Rough figures, taken from calculations and perturbed at random.

For I4/m CsAgO(110) on top of P-3m1 PtS<sub>2</sub>(0001), the interface separation energy at the approximate r2SCAN+rVV10 level of theory is about 0.41 J/m^2.
The approximate r2SCAN prediction for the segregation free energy at grain boundaries (ΔF<sub>seg</sub>) of Co alloyed with Si (T = 700 K) is about -0.17 eV.
With the approximate HSE06 functional, the charge-state transition level (-/0) under the CBM for the Y<sub>Al</sub>-N<sub>i</sub> associate in AlN works out to about 3.43 eV.
Here the E<sub>v</sub>(bottom layer) - E<sub>v</sub>(top layer) for PbFI on Bi2Te2Se (remark: this method failed a lab check: barrier for holes) is given by approximate r2SCAN+rVV10 with HSE06 band edges as 1.1 eV.
Our approximate r2SCAN+rVV10 with HSE06 band edges estimate of the E<sub>c</sub>(top layer) - E<sub>c</sub>(bottom layer) for a BN/MoS<sub>2</sub> heterobilayer is 2.96 eV.
Our approximate r2SCAN (Ansatz, relaxing) estimate of the GB segregation energy E<sub>seg</sub> per defect for a Σ7(123) W GB whose interstitial site 1 is occupied by B is -3.7 eV.
Estimated metastable charge-state transition level (+/2+) referenced to the VBM for N on O's site next to N on O's site in MgO (Fm-3m) (approximate r2SCAN): about 1.3 eV.
Modelling the F<sub>O</sub>-V<sub>O</sub> associate in alpha-Al<sub>2</sub>O<sub>3</sub> (#167) (remark: F_O–v_O(-2) has rearranged away from the named sites) with approximate HSE06, one finds that the pair binding energy (energy cost of separating the pair) for F<sub>O</sub>′ + V<sub>O</sub>′ -> (F<sub>O</sub>–V<sub>O</sub>)′′ is about 1.1 eV.
With exchange and correlation described by approximate PBE0, the charge-state transition level (2-/0) referenced to the VBM for O on F's site next to Y on Ca's site in CaF2 (Fm-3m) (remark: the host may rearrange around O_F–Y_Ca(-2)) is 10.0 eV.
The entry for the Al-terminated LiAlO<sub>2</sub>(101)/In(101) interface records the approximate r2SCAN+rVV10 with HSE06 band edges φ<sub>Bn</sub> as about 2.61 eV.
Approximate HSE06 E(impurity at interface) − E(impurity in bulk Si) for the Si<sub>0.5</sub>Ge<sub>0.5</sub>/Si(110) interface containing F interstitials (sheet concentration of 1.19×10¹⁴ atoms/cm²) (remark: the alloy is an ordered stand-in): about -0.11 eV.
The approximate r2SCAN+rVV10 with HSE06 band edges functional places the E<sub>c</sub>(top layer) - E<sub>c</sub>(bottom layer) for a WS<sub>2</sub>/WSe<sub>2</sub> heterobilayer at -0.47 eV.
